# Predictions of a model fitted to DFT for real and hypothetical materials

ML-r2SCAN meta-GGA run on orthorhombic AuErGa in #62, (110) face finished: surface energy γ = 1.36 J/m^2
ML-r2SCAN meta-GGA run on monoclinic As2CsRbSn2 in #11, (101) face finished: surface energy γ = 0.24 J/m^2